- TiGeF5 (space group C2/c, No. 15): ML-HSE06 predicted Eg 3.41 eV
- RbNa2VS4 (space group I-42m, No. 121): ML-HSE06 predicted Eg 2.42 eV
- Hg5SnV12O36 (space group C2/m, No. 12): ML-HSE06 predicted Eg 2.22 eV
- RbY3Ti4Sb2Te2O24 (space group P-3, No. 147): ML-HSE06 predicted Eg 4.44 eV
- BaIn2Te4 (space group I422, No. 97): ML-HSE06+D3 predicted Eg 1.52 eV
- Mn2GeS4 (space group I-4): ML-HSE06 predicted Eg 2.92 eV
- La4AsBr3 (space group P2/c, No. 13): ML-HSE06 predicted Eg 0.00 eV
- Sb2Te2IrOs (space group P-6m2, No. 187): ML-HSE06 predicted Eg 0.00 eV